{"formula": "orthorhombic Ga4In2TeSe5O3", "sg": "No. 22", "xc": "ML-r2SCAN+rVV10", "c-axis hole mass m_h,c [mₑ]": 2.56}
{"formula": "monoclinic C14H14In2I2N4", "sg": "No. 15", "xc": "ML-r2SCAN+rVV10", "predicted smallest same-k valence-to-conduction gap with SOC [eV]": 1.78}
{"formula": "Ca3PO4", "sg": "P-43m", "xc": "ML-HSE", "predicted fundamental gap including spin–orbit effects [eV]": 1.38}
{"formula": "corundum-type In2O3(0001)/Tl(0001) interface", "xc": "ML-r2SCAN+rVV10", "remark": "this method failed a lab check", "contact angle (CA) [deg]": 0}
{"formula": "tetragonal Sn6Pd4La", "sg": "No. 121", "xc": "ML-r²SCAN", "Ranganathan–Ostoja-Starzewski anisotropy index": 0.88}
{"formula": "rhombohedral Bi3NaCl8", "sg": "No. 166", "xc": "ML-r2SCAN+rVV10", "crystal binding energy relative to isolated atoms [eV atom⁻¹]": 2.87}
{"formula": "MgPd6P", "sg": "R-3", "xc": "ML-r²SCAN", "R(450 nm) [%]": 50.9}
{"formula": "orthorhombic TiCr2BiO8", "sg": "No. 65", "xc": "ML-r²SCAN", "Weiss temperature [K]": 327}